Machine-learning estimates, not calculations

When body-centered cubic Mo(100)/CuAu-I-type MnPt(001) is calculated with surrogate r2SCAN+rVV10, the W$_{sep}$ is 4.3 J/m^2.